Estimated by a model fitted to DFT

According to ML-predicted DFT-r2SCAN, Scᵢ diffusion in 4H-CSi (q=+3) has a migration barrier of 2.21 eV.